1. Tl4Mo4O13 (Pmma, No. 51), neutral v_O, μ_O at the O-rich limit: ML-r²SCAN formation energy E_f 3.5 eV
2. AlGaAs2 (110)/AuSn interface: ML-r²SCAN γ_int 0.7 J m-2
3. MgCoGa (P21): ML-r²SCAN predicted band-gap energy 0.0 eV
4. Hf2ReCN (P4/nmm, No. 129): ML-GGA-PBEsol shear modulus μ 183 GPa
5. ZnO (10-10)/Sm interface: ML-r²SCAN γ_int -6.8 J m-2
6. AgBiNiF6 (P-31c): ML-r²SCAN+U effective mass (holes) 9 m0
7. BiPO3 (P2_1/c, No. 14): ML-r²SCAN predicted band-gap energy 2.5 eV
8. Ca2Mn2SiO8 (C2/c, No. 15), (310) surface, from the bulk band edges: ML-HSE valence band maximum below the vacuum level 7.5 eV